| Crystal | Space group | Case | Method | Remark | Result |
|---|---|---|---|---|---|
| Ba2Ce2PrCoGe3 | #46 | (011)-oriented surface | ML-DFT-r2SCAN | - | work function 2.38 eV |
| BaCa5O6 | #12 | (10-1)-oriented surface, from the bulk band edges | ML-DFT-HSE06 | - | valence band maximum below the vacuum level 4.54 eV |
| AlPTe | #136 | S-on-P substitution | ML-DFT-HSE06 | further charges may be stable | trap level E_t − E_v (0/+1) 0.63 eV |
| amorphous W65Cu35 | - | - | ML-DFT-r2SCAN | a learned potential made the glass | mass density (ρ) 15.97 g cm⁻³ |
| Cd8MgAl3W4O24 | #83 | neutral O vacancy defect, in the oxygen-rich limit | ML-DFT-r2SCAN | - | E_form 4.53 eV |
| Se63Ge22Si15 glass | - | - | ML-DFT-HSE06 | a learned potential made the glass | estimated electronic band gap ignoring tail states 2.40 eV |
| SrMo2(PO4)3 | P-1 | - | ML-DFT-HSE06 | - | estimated energy band gap 1.39 eV |
| C3H4N2O2 | #15 | (100)-oriented surface | ML-r2SCAN+rVV10 | - | valence band maximum below the vacuum level 5.74 eV |